Estimated by a model fitted to DFT

estimated HSE06 predicts that boron replacing a germanium atom next to an extra, interstitial sodium atom in quartz-type GeO2 (remark: shallow levels aren't counted) has a (+1/0) level measured from the valence band maximum of 0.96 eV.
surrogate HSE06 gives Zr on the Hf sublattice adjacent to interstitial Cr in polar orthorhombic HfO2 (remark: shallow levels aren't counted) a thermodynamic -3/-4 level above the valence band of 5.94 eV.
ML-HSE06 predicts that an extra Cr atom between lattice sites next to the Ga vacancy in zinc-blende GaAs (F-43m) (remark: shallow levels aren't counted) has a transition level for 0/-1 relative to the VBM of 0.19 eV.
surrogate HSE06 hybrid DFT predicts that a defect pair of a Zr substitutional on C and an interstitial vanadium atom in 4H-silicon carbide (remark: shallow levels aren't counted) has a transition level above valence band (+5/+3) of 0.02 eV.
ML-estimated HSE06 predicts that Ge on the Sc site next to N in place of one O atom in cubic Sc2O3 (Ia-3) (remark: shallow levels aren't counted) has a +4/+3 thermodynamic level (from VBM) of 1.21 eV.
estimated HSE06 predicts that I on O's site next to Sn on Ti's site in anatase TiO2 (I41/amd) (remark: shallow levels aren't counted) has a ε(+5/+3) above the valence band maximum of 0.78 eV.
ML-HSE06 gives a Cr_i interstitial next to a K atom at an interstitial site in alpha-quartz SiO2 (remark: shallow levels aren't counted) a +3/+2 level, VBM-referenced of 1.78 eV.
estimated HSE06 gives a Li atom at an interstitial site beside Ge on the Al site in wurtzite AlN (remark: shallow levels aren't counted) a (+2/0) level measured from the valence band maximum of 3.9 eV.
surrogate HSE06 predicts that the Ba_Zr-Li_Zr pair in monoclinic ZrO2 (remark: shallow levels aren't counted) has a transition level for -1/-3 relative to the VBM of 1.92 eV.
ML-estimated HSE06 gives the C interstitial and Zr at a site normally held by C side by side in diamond (remark: shallow levels aren't counted) a +1/0 charge-state transition energy above the VBM of 1.23 eV.
surrogate HSE06 predicts that Ti substituting for Ga with Si substituting for Ga as its nearest neighbour in wurtzite GaN (remark: shallow levels aren't counted) has a location of ε(+2/+1) above the valence band edge of 2.35 eV.
ML-predicted HSE06 predicts that the Cl_O-O_i pair in α-Al2O3 (remark: shallow levels aren't counted) has a transition level for +3/+2 relative to the VBM of 0.15 eV.
surrogate DFT-HSE06 gives a complex of a vanadium interstitial defect and magnesium-site lanthanum in magnesium oxide (remark: shallow levels aren't counted) a trap level Et − Ev (3+/2+) of 3.46 eV.
ML-HSE06 gives Fe on Zr's site next to Y on Hf's site in Hf0.5Zr0.5O2 in hafnia's polar orthorhombic form, with Hf and Zr in alternate (001) planes (remark: shallow levels aren't counted) a +1/0 ionization level above the VBM of 0.68 eV.
ML-predicted HSE06 gives a V_Zn vacancy beside Cd substituting for Zn in zincite (ZnO) (remark: shallow levels aren't counted) a -1/-2 ionization level above the VBM of 1.41 eV.
estimated HSE06 gives a complex of a B_In substitution and a Li atom occupying an In site in zinc-blende InP (remark: shallow levels aren't counted) a transition level above valence band (-1/-2) of 0.49 eV.
ML-HSE06 gives a nearest-neighbor pair of an extra, interstitial Fe atom and a Nb atom occupying a Si site in β-Si3N4 (remark: shallow levels aren't counted) a location of ε(-2/-3) above the valence band edge of 5.49 eV.
estimated HSE06 gives a Ca_Ga substitution next to molybdenum replacing a gallium atom in monoclinic Ga2O3 (remark: shallow levels aren't counted) a ε(+1/0) − E_V of 2.44 eV.
surrogate HSE06 gives the Zn_Si substitutional defect next to C at a site normally held by Zr in zircon-type ZrSiO4 (remark: shallow levels aren't counted) a transition level above valence band (0/-1) of 1.6 eV.
surrogate HSE06 gives a complex of C substituting for Sn and a missing Sn atom in rutile SnO2 (remark: shallow levels aren't counted) a location of ε(+2/+1) above the valence band edge of 0.41 eV.
ML-predicted HSE06 predicts that substitutional Ag on the Si site adjacent to Pd substituting for Si in diamond cubic Si (Fd-3m) (remark: shallow levels aren't counted) has a +1/0 charge-state transition energy above the VBM of 0.32 eV.
ML-estimated HSE06 gives a nearest-neighbor pair of sodium in place of one lanthanum atom and copper on the lanthanum site in rhombohedral LaAlO3 (R-3c) (remark: shallow levels aren't counted) a thermodynamic +2/+1 level above the valence band of 0.07 eV.
ML-HSE06 predicts that the F_Ge-In_Si complex in SiGe, ordered as zinc blende (the real alloy is random) (remark: shallow levels aren't counted) has an energy of the +1/0 transition above the valence band top of 0.49 eV.
estimated HSE06 predicts that a nearest-neighbor pair of Sr in place of one Be atom and Hf in place of one Be atom in wurtzite BeO (P63mc) (remark: shallow levels aren't counted) has a ε(0/-2) referenced to the valence band edge of 8.52 eV.
ML-estimated HSE06 predicts that a nearest-neighbor pair of a Sr atom occupying a Hf site and Na on the Si site in hafnon, HfSiO4 (remark: shallow levels aren't counted) has a ε(+1/0) above the valence band maximum of 1.16 eV.
ML-predicted HSE06 gives an extra, interstitial Co atom beside B at a Ca site in CaF2 (Fm-3m) (remark: shallow levels aren't counted) a thermodynamic charge transition level (+2/+1) from the valence band of 6.2 eV.